Estimates, from a fitted model

Each compound, then its ML-estimated in-plane lattice constant [nm]
C2 Ru1 Te1 [P4/nmm] 0.4148
Ge3 Pt8 [R-3m] 0.4721
Li0.77Ag0.23GaSe2 [I-42d] 0.5875
Y3Pd3Ga2Si [P-62m] 0.733
Na4PbS4 [P-421c] 0.854
Al2 Rh1 [P6_3/mmc] 0.5316
EuSiPd [P213] 0.6278
Cu2 In1 Mg1 [Fm-3m] 0.639
Cl6 K3 Y1 [I4/mmm] 0.957
Pr2Ti2O7 [Fd-3m] 0.972
Zn0.48Mn2.52O4 [I4_1/amd] 0.675
Ni2 Sc2 Si1 [P4/mbm] 0.718
ErSi5 [P6/mmm] 0.633
Al1.01Cu0.4455Pd0.0495Si0.495 [Pm-3m] 0.5066
Ag3 C6 Cd1 Na1 O6 [P312] 0.802
Bi1 O1 Se1 Tl1 [Fm-3m] 0.4147
Cu5 In1 [P6/mmm] 0.4844
Eu3 Mn2 O9 Sm1 [P6_3/mmc] 0.5916
V0.6Pd0.4 [I4/mmm] 0.2959
Sr5Al2In2IrO13Cl [P63/mmc] 0.5701
Co3Sn2S1.35Se0.65 [R-3m] 0.5343
Cl9 Cs3 Tb2 [R-3c] 0.938
LiYCl4 [I41/a] 0.704
Zr2SbCo1.5Ni0.5 [P4/mbm] 0.753
NaFe0.96Co0.04As [P4/nmm] 0.3956
La0.0449Zr0.5161Mo0.366Co2.073 [Fd-3m] 0.744
TaFe0.93V1.07 [P6_3/mmc] 0.4919
CuCd13 [Fm-3c] 1.027
TbGa5 [P6/mmm] 0.5167
SmCl3O12 [P63/m] 0.879
Eu1 O4 Sb1 [Fm-3m] 0.739
Ba3 Ca1 Ir1 O6 [R-3c] 1.079